Surrogate-model predictions

According to ML-r2SCAN+rVV10, I41md TaAs(001) on P-6m2 ZrTe(10-10) has a work of separation of 2.15 J/m².
According to ML-r2SCAN+rVV10, cubic Cu₃Au (100) on top of hexagonal Ru (101̄0) has a work of separation of 4.08 J/m².
At the ML-r2SCAN+rVV10 level, P63/mmc Nb2GaC(0001) on Pm-3m LaMg(110) shows a work of separation of 2.73 J/m².
At the ML-r2SCAN+rVV10 level, tetragonal Zr₅Te₄ (100) on top of cubic BN (110) (remark: this method failed a lab check: work of separation) shows a work of separation of 0.57 J/m².
At the ML-r2SCAN+rVV10 level, β-MoTe₂ (001) on top of monoclinic TiS₃ (101̄) (remark: this method failed a lab check: work of separation) shows a work of separation of 0.32 J/m².
At the ML-r2SCAN+rVV10 level, cubic PdCu₃ (100) on top of TiSi₂ (021) [Cmcm] shows a work of separation of 3.38 J/m².
According to ML-r2SCAN+rVV10, Pnnm Pd2B(010) on Fm-3m YH2(111) has a work of separation of 2.25 J/m².
According to ML-r2SCAN+rVV10, Fd-3m Ge(110) on Cmc21 Ge2ON2(110) has a work of separation of 1.57 J/m².
According to ML-r2SCAN+rVV10, tetragonal CoGa₃ (001) on top of L12 VRh₃ (100) has a work of separation of 4.55 J/m².
According to ML-r2SCAN+rVV10, P63/mmc Ti2AlN(0001) on Pm-3m Ti3AlN(100) has a work of separation of 3.79 J/m².
According to ML-r2SCAN+rVV10, trigonal Ni₂In₃ (011̄1) on top of hexagonal LiO (101̄2) (remark: this method failed a lab check: work of separation) has a work of separation of 1.36 J/m².
At the ML-r2SCAN+rVV10 level, hexagonal WC (101̄0) on top of orthorhombic ScGe₂ (021) shows a work of separation of 2.68 J/m².
According to ML-r2SCAN+rVV10, fcc Cu (111) on top of cubic GaP (110) (remark: this method failed a lab check: work of separation) has a work of separation of 1.77 J/m².
According to ML-r2SCAN+rVV10, γ′-Cu₃Al (001) on top of hcp Os (0001) has a work of separation of 4.04 J/m².
At the ML-r2SCAN+rVV10 level, orthorhombic K₂PtS₂ (011) on top of rhombohedral RbLuO₂ (101̄4) shows a work of separation of 0.45 J/m².
According to ML-r2SCAN+rVV10, cubic LiZn (110) on top of hexagonal SrAs (101̄0) (remark: this method failed a lab check: work of separation) has a work of separation of 1.27 J/m².
According to ML-r2SCAN+rVV10, P63/m Ti3Se4(10-10) on Fm-3m Co2FeSi(111) has a work of separation of 2.47 J/m².
According to ML-r2SCAN+rVV10, WC-type MoP (101̄0) on top of hexagonal AlN (101̄0) (remark: this method failed a lab check: work of separation) has a work of separation of 1.85 J/m².
At the ML-r2SCAN+rVV10 level, cubic La (100) on top of tetragonal TiGa₃ (101) shows a work of separation of 2.74 J/m².
According to ML-r2SCAN+rVV10, cubic NbN (100) on top of rhombohedral RbDyS₂ (112̄0) (remark: this method failed a lab check: work of separation) has a work of separation of 0.99 J/m².
According to ML-r2SCAN+rVV10, Cu(001) on NbB(111) (CrB structure) (remark: this method has passed no lab check, and failed one on pairs that react) has a work of separation of 3.4 J/m².
At the ML-r2SCAN+rVV10 level, Fm-3m HoS(100) on I4/mmm WSi2(001) shows a work of separation of 1.84 J/m².
At the ML-r2SCAN+rVV10 level, P4/mbm Mo3B2(110) on P-3m1 BaMg2Sb2(0001) (remark: this method failed a lab check: work of separation) shows a work of separation of 1.94 J/m².
According to ML-r2SCAN+rVV10, fluorite-type DyH₂ (111) on top of cubic Rb₂PbCl₆ (111) (remark: this method failed a lab check: work of separation) has a work of separation of 2.02 J/m².